Estimates for ideal, clean interfaces

| compound | method | remark | work of separation [J/m²] |
|---|---|---|---|
| WSi2(110) [I4/mmm]/Fe(111) [Im-3m] interface | surrogate r2SCAN+rVV10 | - | 4.21 |
| BaNbO3(111) [Pm-3m]/Li2Se(111) [Fm-3m] interface | surrogate r2SCAN+rVV10 | this method failed a lab check: work of separation | 1.03 |
| Pnma Li3PO4(110) on Imm2 SrSi6N8(110) | surrogate r2SCAN+rVV10 | - | 1.58 |
| Fe3O4(100) [Fd-3m]/LiF(100) [Fm-3m] interface | surrogate r2SCAN+rVV10 | this method failed a lab check: work of separation | 1.36 |
| AlSb(110) [F-43m]/AgInS2(101) [I-42d] interface | surrogate r2SCAN+rVV10 | - | 0.85 |
| P2/c Lu2WO6(101) on P2/c YTaO4(001) | surrogate r2SCAN+rVV10 | - | 2.33 |
| Pm-3m YbIn(110) on R-3c Al2O3(01-12) | surrogate r2SCAN+rVV10 | this method failed a lab check: work of separation | 1.2 |
| Cmcm CaPtO3(110) on Pnma LaYO3(100) | surrogate r2SCAN+rVV10 | - | 2.07 |